Estimated by a model fitted to DFT

{"formula": "bixbyite indium oxide", "sg": "#206", "case": "substitutional Ti impurity at the In site complexed with a Cl interstitial defect", "xc": "ML-estimated HSE06", "pair binding energy (neutral pair from neutral constituents, energy cost of separating the pair) [eV]": -0.06}
{"formula": "diamond cubic silicon", "case": "Hf substitutional complexed with a Pt substitutional", "xc": "ML-estimated HSE06", "pair binding energy (Fermi level at the valence band maximum, energy cost of separating the pair) [eV]": 0.51}
{"formula": "ordered Hf0.5Zr0.5O2", "sg": "#7", "case": "substitutional Ag impurity at the Zr site complexed with a substitutional Sc impurity at the Hf site, ordered alloy structure", "xc": "ML-estimated HSE06", "pair binding energy ((Ag_Zr–Sc_Hf) (q = -2) from Ag_Zr (q = -1) + Sc_Hf (q = -1), energy cost of separating the pair) [eV]": 0.2}
{"formula": "m-hafnium oxide", "case": "substitutional Ti impurity at the Hf site complexed with a Cu interstitial defect", "xc": "ML-estimated HSE06", "pair binding energy (Fermi level in the middle of the gap, energy cost of separating the pair) [eV]": 0.41}
{"formula": "zinc-blende InP", "sg": "F-43m", "case": "Be on In's site next to Ga on P's site", "xc": "ML-estimated HSE06", "pair binding energy (Fermi level in the middle of the gap, energy cost of separating the pair) [eV]": 0.76}
{"formula": "β-Ga2O3", "sg": "C2/m", "case": "Fe on Ga's site next to Re on Ga's site", "xc": "ML-HSE06", "pair binding energy (Fermi level in the middle of the gap, energy cost of separating the pair) [eV]": 0.02}
{"formula": "CuAu-I ordered In0.5Ga0.5As", "sg": "#115", "case": "substitutional Hf impurity at the In site complexed with a substitutional Te impurity at the As site, ordered alloy structure", "xc": "ML-predicted HSE06", "pair binding energy ((Hf_In–Te_As) (q = +2) from Hf_In (q = +1) + Te_As (q = +1), energy cost of separating the pair) [eV]": -0.36}
{"formula": "zinc-blende ZnTe", "case": "substitutional Ag impurity at the Zn site complexed with a substitutional Mg impurity at the Zn site", "xc": "ML-HSE06", "pair binding energy ((Ag_Zn–Mg_Zn) (q = 0) from Ag_Zn (q = 0) + Mg_Zn (q = 0), energy cost of separating the pair) [eV]": 0.06}
{"formula": "rhombohedral lanthanum aluminate", "sg": "#167", "case": "Li interstitial defect complexed with a vanadium interstitial defect", "xc": "estimated HSE06", "pair binding energy ((Li_i–vanadium_i) (q = +2) from Li_i (q = +1) + vanadium_i (q = +1), energy cost of separating the pair) [eV]": 0.12}
{"formula": "h-BN", "sg": "P63/mmc", "case": "Mo on B's site next to O on N's site", "xc": "ML-HSE06", "pair binding energy ((Mo_B–O_N) (q = 0) from Mo_B (q = -1) + O_N (q = +1), energy cost of separating the pair) [eV]": 3.18}
{"formula": "zinc-blende SiGe", "sg": "F-43m", "case": "As on Si's site next to Cd on Si's site, an ordered alloy", "xc": "ML-estimated HSE06", "pair binding energy (neutral pair from neutral constituents, energy cost of separating the pair) [eV]": 1.29}
{"formula": "3C-gallium phosphide", "case": "Cr interstitial defect complexed with an O interstitial defect", "xc": "ML-HSE06", "pair binding energy (neutral pair from neutral constituents, energy cost of separating the pair) [eV]": 0.47}
{"formula": "diamond (carbon)", "case": "N substitutional complexed with a N interstitial defect", "xc": "ML-HSE06", "pair binding energy ((N_C–N_i) (q = 0) from N_C (q = +1) + N_i (q = -1), energy cost of separating the pair) [eV]": 4.12}
{"formula": "MgO (magnesium oxide)", "sg": "#225", "case": "substitutional Ti impurity at the Mg site complexed with a substitutional Ti impurity at the Mg site", "xc": "ML-predicted HSE06", "pair binding energy ((Ti_Mg–Ti_Mg) (q = +4) from Ti_Mg (q = +2) + Ti_Mg (q = +2), energy cost of separating the pair) [eV]": -1.71}
{"formula": "wurtzite ZnO", "sg": "P63mc", "case": "interstitial Cr next to interstitial Zn", "xc": "ML-HSE06", "pair binding energy (neutral pair from neutral constituents, energy cost of separating the pair) [eV]": 0.83}
{"formula": "θ-alumina", "case": "substitutional Zr impurity at the Al site complexed with a H interstitial defect", "xc": "ML-predicted HSE06", "pair binding energy ((Zr_Al–H_i) (q = +2) from Zr_Al (q = +1) + H_i (q = +1), energy cost of separating the pair) [eV]": -0.47}
{"formula": "w-aluminum nitride", "case": "substitutional P impurity at the N site complexed with a H interstitial defect", "xc": "surrogate HSE06", "pair binding energy ((P_N–H_i) (q = +1) from P_N (q = 0) + H_i (q = +1), energy cost of separating the pair) [eV]": 0.6}
{"formula": "2H-tungsten disulfide", "sg": "#194", "case": "substitutional Al impurity at the W site complexed with a substitutional Si impurity at the W site", "xc": "surrogate HSE06", "pair binding energy (neutral pair from neutral constituents, energy cost of separating the pair) [eV]": 0.25}
{"formula": "hexagonal gallium nitride", "case": "substitutional Ni impurity at the Ga site complexed with interstitial N", "xc": "ML-predicted HSE06", "pair binding energy ((Ni_Ga–N_i) (q = 0) from Ni_Ga (q = -1) + N_i (q = +1), energy cost of separating the pair) [eV]": 1.28}
{"formula": "4H-silicon carbide", "case": "substitutional Te impurity at the Si site complexed with a Be interstitial defect", "xc": "ML-predicted HSE06", "pair binding energy ((Te_Si–Be_i) (q = +4) from Te_Si (q = +2) + Be_i (q = +2), energy cost of separating the pair) [eV]": -1.94}
{"formula": "2H-molybdenum disulfide", "case": "substitutional Li impurity at the Mo site complexed with a C interstitial defect", "xc": "estimated HSE06", "pair binding energy ((Li_Mo–C_i) (q = 0) from Li_Mo (q = -1) + C_i (q = +1), energy cost of separating the pair) [eV]": 3.13}
{"formula": "cuprite (cuprous oxide)", "case": "substitutional As impurity at the O site complexed with a substitutional Si impurity at the Cu site", "xc": "ML-predicted HSE06", "pair binding energy (neutral pair from neutral constituents, energy cost of separating the pair) [eV]": 1.96}
{"formula": "CaF2 (calcium fluoride)", "sg": "#225", "case": "substitutional Be impurity at the Ca site complexed with a substitutional Te impurity at the F site", "xc": "surrogate HSE06", "pair binding energy (Fermi level at the conduction band minimum, energy cost of separating the pair) [eV]": 0.78}
{"formula": "rutile GeO2", "sg": "P42/mnm", "case": "As on Ge's site next to Ti on Ge's site", "xc": "ML-HSE06", "pair binding energy ((As_Ge–Ti_Ge) (q = -1) from As_Ge (q = -1) + Ti_Ge (q = 0), energy cost of separating the pair) [eV]": 0.19}
{"formula": "InGaZnO4 (IGZO)", "sg": "#10", "case": "substitutional Al impurity at the Ga site complexed with a substitutional Na impurity at the In site, ordered alloy structure", "xc": "ML-HSE06", "pair binding energy ((Al_Ga–Na_In) (q = 0) from Al_Ga (q = 0) + Na_In (q = 0), energy cost of separating the pair) [eV]": 0.05}
{"formula": "monoclinic ZrO2", "sg": "P21/c", "case": "In on Zr's site next to W on Zr's site", "xc": "ML-HSE06", "pair binding energy (Fermi level in the middle of the gap, energy cost of separating the pair) [eV]": 0.6}
{"formula": "α-quartz silica", "sg": "#154", "case": "K interstitial defect complexed with a Na interstitial defect", "xc": "ML-estimated HSE06", "pair binding energy ((K_i–Na_i) (q = 0) from K_i (q = -1) + Na_i (q = +1), energy cost of separating the pair) [eV]": 1.94}
{"formula": "ceria (CeO2)", "sg": "#225", "case": "substitutional Mo impurity at the Ce site complexed with a H interstitial defect", "xc": "surrogate HSE06", "pair binding energy ((Mo_Ce–H_i) (q = 0) from Mo_Ce (q = -1) + H_i (q = +1), energy cost of separating the pair) [eV]": 0.58}
{"formula": "α-tin monoxide", "case": "substitutional B impurity at the Sn site complexed with a substitutional Si impurity at the Sn site", "xc": "surrogate HSE06", "pair binding energy ((B_Sn–Si_Sn) (q = +1) from B_Sn (q = +1) + Si_Sn (q = 0), energy cost of separating the pair) [eV]": 0.28}
{"formula": "diamond-cubic germanium", "sg": "#227", "case": "Se substitutional complexed with a Fe interstitial defect", "xc": "ML-HSE06", "pair binding energy (neutral pair from neutral constituents, energy cost of separating the pair) [eV]": 0.21}
{"formula": "cubic yttrium oxide", "case": "substitutional N impurity at the O site complexed with a Na interstitial defect", "xc": "ML-predicted HSE06", "pair binding energy ((N_O–Na_i) (q = +5) from N_O (q = +4) + Na_i (q = +1), energy cost of separating the pair) [eV]": -0.86}
{"formula": "zinc-blende gallium arsenide", "sg": "#216", "case": "substitutional Sn impurity at the Ga site complexed with a Cl interstitial defect", "xc": "ML-HSE06", "pair binding energy ((Sn_Ga–Cl_i) (q = 0) from Sn_Ga (q = +1) + Cl_i (q = -1), energy cost of separating the pair) [eV]": 0.44}